Estimated by a model fitted to DFT

| formula | functional | remark | work of separation per unit area [J m-2] |
|---|---|---|---|
| Pm-3m PrMg(110) on I-42d CaGeN2(110) | estimated r²SCAN+rVV10 | this method failed a lab check: work of separation | 2.11 |
| tetragonal YSi2(103)/hexagonal TiSe(10-10) stack | estimated r²SCAN+rVV10 | - | 1.16 |